Learned estimates of DFT results for possibly hypothetical materials

ML-r2SCAN shifted to the HSE06 gap run on Na₆NdB₃O₉ (P2₁/c) (remark: 4f levels left out) finished: estimated absorption edge offset above E_g = 0.800 eV
ML-r2SCAN run on TiNi9In2 (R-3m) finished: magnetization = 0.140 T
ML-r2SCAN+rVV10 and r2SCAN run on K6CoSe4 (P3c1) finished: intensity of the strongest infrared line = 292 km/mol
ML-r2SCAN run on La12Co6Pb (Im-3) finished: imaginary part of the interband dielectric function at 1 eV = 40.8
ML-r2SCAN run on Rh₃Hf (Pm-3m) finished: unscreened free-electron (Drude) plasma energy = 6.15 eV
ML-r2SCAN run on B₂GeO₆H₂ (C2/c) finished: intensity of the strongest infrared line = 2456 km/mol
ML-r2SCAN run on Mo₂PrCsO₈ (Pccm) finished: Fröhlich polaron constant α of conduction electrons = 6.5
ML-r2SCAN+rVV10 run on WRuO₄Br (C2/m) finished: magnetization M = 0.001 Bohr magnetons per atom
ML-HSE06 with spin–orbit coupling run on In0.8125Ga0.1875As/In0.375Al0.625As0.1875Sb0.8125 on InP(001) finished: estimated band gap E_g of In₀.₃₇₅Al₀.₆₂₅As₀.₁₈₇₅Sb₀.₈₁₂₅ = 0.96 eV
ML-r2SCAN+rVV10 with HSE06 band edges run on I-4 Cu₂ZnSnS₄(100)/F-43m GaN(100) heterostructure, coincidence cell 2 finished: conduction-band offset (Cu₂ZnSnS₄ minus GaN) = -0.12 eV
ML-HSE06 with spin–orbit coupling run on Ge/AlAs₀.₆₈₇₅P₀.₀₆₂₅Sb₀.₂₅, strained to Ge (110) finished: estimated band gap E_g of Ge = 0.71 eV
ML-r2SCAN run on PbS₂O₈ (R3) finished: C44 = 23.4 GPa
ML-r2SCAN run on W₂GaAgO₈ (P2/c), absolute temperature 300 K finished: coherences' conductivity κ_C as a percentage of total lattice thermal conductivity = 15.8
ML-r2SCAN+rVV10 shifted to the HSE06 gap run on silver niobate (AgNbO₃) (P-1) finished: η_max of an ideal 0.5 μm thick solar cell (direct transitions only) = 1.5 %
ML-r2SCAN run on Pd13Ge2 (P-1) finished: C11 = 232 GPa
ML-r2SCAN run on AuPdYCa (Amm2) finished: v_t = 1.82 km s⁻¹